Estimated by a model fitted to DFT

Q: What does ML-predicted r2SCAN+rVV10 give for Fm-3m DyH2(110) on Pnma YF3(010) (remark: this method failed a lab check: work of separation)?
A: The work of separation is 0.8 J/m².

Q: What does ML-predicted r2SCAN+rVV10 give for Mo$_3$B$_2$ (201) [P4/mbm]/Bi$_2$O$_2$Se (103) [I4/mmm] (remark: this method failed a lab check: work of separation)?
A: The work of separation is 1.9 J/m².